Estimates, from a fitted model

This thesis concerns EuAg2SeS4, which has an ML-estimated band gap of 1.1 eV.
So the ML-estimated bandgap of Nd3In5O12 [Ia-3d] is 3.22 eV.